These calculated values have been blurred a little, so none is exact.

The value we adopt for the approximate r²SCAN+rVV10 with HSE06 band edges hole barrier from the bottom layer into the top layer of Bi$_{2}$Te$_{2}$Se/HfNBr bilayer (remark: this method failed a lab check: barrier for holes) is -1.36 eV.
Next is ZrS3 on Sb2Te2Se, where approximate r²SCAN+rVV10 with HSE06 band edges puts the electron barrier from the bottom layer into the top layer at -0.16 eV.
The approximate HSE06 with spin–orbit coupling data give the hole barrier from the first layer into the second layer for the Al$_{x}$Ga$_{1-x}$As (x = 0.75)/In$_{x}$Ga$_{1-x}$As (x = 0.0625) interface, coherently strained to (110)-oriented GaAs as -0.37 eV.
With the approximate r2SCAN meta-GGA functional, the E(impurity at interface) − E(impurity in bulk Si) for P in place of Ge or Si at the interface of Ge on Si(001) (0.84×10¹⁴ per cm²) works out to 0.12 eV.
The approximate r2SCAN meta-GGA change in band lineup (In$_{0.25}$Ga$_{0.75}$As minus GaAs) for the In$_{0.25}$Ga$_{0.75}$As/GaAs(001) heterostructure with an interfacial As atom replaced by N (0.78·10¹⁴ at./cm²) is about 0.0 eV.
Property: E$_{b}$ for neutral defects (positive means attraction); system: a Ca–Ge defect pair (Ca$_\text{Ga}$–Ge$_\text{Ga}$) in hexagonal gallium(III) nitride; approximate HSE06 hybrid DFT value: 3.62 eV.
The approximate PBE0 data give the E$_{b}$ for Ca$_\text{Al}^{2+}$ + Ga$_\text{Al}^{0}$ -> (Ca$_\text{Al}$–Ga$_\text{Al}$)$^{2+}$ (positive means attraction) for a Ca–Ga defect pair (Ca$_\text{Al}$–Ga$_\text{Al}$) in α-aluminium oxide as about 0.00 eV.
Property: E$_{b}$ for neutral defects (positive means attraction); system: a Si–H defect pair (Si$_\text{N}$–H$_\text{i}$) in β-silicon nitride (P6$_{3}$/m); approximate HSE06 hybrid DFT value: about 3.6 eV.
For a Na–vacancy defect pair (Na$_\text{Zn}$–v$_\text{Zn}$) in sphalerite (zinc(II) sulfide) (remark: Na_Zn–v_Zn can rearrange into a lower defect), approximate r2SCAN meta-GGA gives the metastable (-/2-) defect level above the top of the valence band as about 0.6 eV.
If you need the E(impurity at interface) − E(impurity in bulk Si) for the Si/Si$_{0.75}$Ge$_{0.25}$(001) heterostructure with C replacing an interfacial Ge or Si atom (1.66·10¹⁴ at./cm²) (remark: the alloy is an ordered stand-in), approximate r2SCAN meta-GGA gives -0.07 eV.
Approximate r²SCAN+rVV10 ideal work of separation (unrelaxed) for the Ti(11-20)–ML SnS$_{2}$ interface (remark: the sheet didn't stay whole): about 10.2 J m-2.
If approximate HSE06 hybrid DFT is used for a Si–Ta defect pair (Si$_\text{Hf}$–Ta$_\text{Hf}$) in monoclinic hafnium dioxide (P2$_{1}$/c), the resulting E$_{b}$ for neutral defects (positive means attraction) is -0.1 eV.
As for the Al$_{0.25}$Ga$_{0.75}$N/GaN(0001) heterostructure with an interfacial N atom replaced by As (2.85·10¹⁴ at./cm²), the change in band lineup (Al$_{0.25}$Ga$_{0.75}$N minus GaN) with approximate HSE06 hybrid DFT comes out at about -0.2 eV.
Modelling a F–F defect pair (F$_\text{O}$–F$_\text{O}$) in c-indium sesquioxide with approximate HSE06 hybrid DFT, one finds that the E$_{b}$ for neutral defects (positive means attraction) is -0.40 eV.
This section concerns a P–H defect pair (P$_\text{Si}$–H$_\text{i}$) in HfSiO$_{4}$ (hafnium orthosilicate) (I4$_{1}$/amd), whose E$_{b}$ for neutral defects (positive means attraction) in approximate HSE06 hybrid DFT is about 3.58 eV.
The predicted E(impurity at interface) − E(impurity in bulk Si) for B substituting for Ge or Si at the Si$_{0.5}$Ge$_{0.5}$/Si(111) heterointerface (1.95·10¹⁴ at./cm²) (remark: the alloy is an ordered stand-in), using approximate HSE06 hybrid DFT, is -0.32 eV.
